Approximate values from a learned model for materials that may not exist.

ML-r2SCAN meta-GGA gives F2GaAlC4 (space group P-3m1) an εs of 10.
ML-r²SCAN+rVV10 gives CoAl(110) on N-ended TaN(11−21) (ε-TaN structure) (remark: this method failed a lab check) an interfacial work of separation of 2.9 J/m2.
ML-r²SCAN+D4 gives the (10-11) face of rhombohedral S (space group R-3, No. 148) a surface energy per unit area of 0.1 J/m2.
ML-r²SCAN with HSE06 band edges predicts that Nb3Sn/GaAs (100) (remark: this method failed a lab check) has an Ec − EF at the interface of 0.6 eV.
ML-HSEsol gives orthorhombic MgGaAlON2 (space group Cmc2_1, No. 36) an ion-clamped dielectric constant of 4.0.
ML-r²SCAN+U gives Ba4VF10 (space group C2/m) an effective mass of electrons of 0.6 m_0.
ML-r2SCAN meta-GGA predicts that CaY3Ni12Sb9 (space group Ama2) has a predicted Eg of 0.0 eV.
ML-r²SCAN+rVV10 predicts that cubic ZnGa2O4 (110)/rhombohedral Sb2Te3 (0001) (remark: this method failed a lab check) has an interfacial work of separation of 0.4 J/m2.
ML-r²SCAN+rVV10 predicts that Sb77Te6S17 glass (at.%) (remark: a learned potential made the glass) has an E-modulus of 28 GPa.
ML-r2SCAN meta-GGA predicts that orthorhombic TaRuPdPt (space group Pmmm, No. 47) has an unscreened plasma frequency of 4.4 eV.
ML-r2SCAN meta-GGA predicts that trigonal La2AuCu3Sb4 (space group P3, No. 143) has an E_form of -0.6 eV per atom.
ML-r2SCAN meta-GGA predicts that Hf0.62Al0.38O0.79N0.68 glass (remark: a learned potential made the glass) has a zero-frequency dielectric constant of 19.